| Compound | Symmetry | Functional | Remark | Result |
|---|---|---|---|---|
| C3Ca4Ga4O24Y4Zr | R3m | ML-r2SCAN | - | r2SCAN electronic dielectric constant 3.57 |
| interface between Hf0.7Sm0.3O1.85 and 1L-MoSe2 | - | ML-r²SCAN with hybrid band edges | a learned potential made the glass; this method failed a lab check; 4f levels left out | conduction-band offset ΔE_c (insulator relative to the semiconductor) 2.40 eV |
| N3Re4Ti | P-6m2 | ML-r2SCAN | - | incompressibility 366 GPa |
| Al2Ba2La3S14Y3 | P63 | ML-r2SCAN | - | estimated band gap E_g 2.55 eV |